Estimated by a model fitted to DFT

According to ML-predicted r2SCAN+rVV10, Pnnm InS(010) on Fm-3m CsF(110) has a W_sep of 0.2 J m⁻².